# Values estimated by a neural network for possibly hypothetical materials (not simulated directly)

With ML-r2SCAN, we obtain for Fe2B on Si(110), with segregated Mg an areal energy density of the interface of 1.85 J/m2.

With ML-r²SCAN+rVV10, we obtain for LaScZn6As6 [I-4] (temperature: 300) a Tr(κL)/3 of the isotopically pure material at 300 K (BTE, r2SCAN functional) of 1.34 W m-1 K-1.

With ML-r2SCAN, we obtain for B6HfO20Sr6Y2 [P1, no. 1] an effective mass of electrons of 0.71 mₑ.

Calculations on NaAg2GaF6 [P21/c] with ML-r2SCAN yield an effective mass of electrons of 0.51 mₑ.